These calculated values have been blurred a little, so none is exact.

The approximate HSE06 number for the metastable E_c − ε(3-/4-) of Si on Hf's site next to a vacancy of Hf in HfO2 (Pca21) (remark: Si_Hf–v_Hf(-4) may not be converged) is about 5.05 eV.
For the metastable E_c − ε(2+/+) of the H_i-Nb_Ti complex in rutile TiO2 (P42/mnm) (remark: sensitive to the host's soft mode), approximate HSE06 yields about -0.13 eV.
Property: metastable E_c − ε(0/-); system: O_i in cubic Y2O3; approximate HSE06 value: 3.21 eV.
The approximate HSE06 metastable E_c − ε(2+/+) for the Si_Ga-O_As complex in GaAs is 0.69 eV.
The table lists the approximate HSE06 metastable E_c − ε(2+/+) for the Zr_Ga-C_O complex in beta-Ga2O3 as about 2.09 eV.
